The (10-11) surface of Na2BaMg2Si2 (R-3m) was studied in ML-r2SCAN meta-GGA, where its half the trace of the surface stress tensor (tensile positive) equals 0.39 N/m.

the W₂Hf(100) surface (Fd3̄m) was studied in ML-r2SCAN meta-GGA, where its half the trace of the surface stress tensor (tensile positive) equals 3.10 N/m.

the Ta₃Bi₅O₁₅(010) surface (Pnc2) was studied in ML-r2SCAN+rVV10, where its half the trace of the surface stress tensor (tensile positive) equals 0.58 N/m.

The (110) surface of BiPtS (P213) was studied in ML-r2SCAN+rVV10, where its half the trace of the surface stress tensor (tensile positive) equals 1.20 N/m.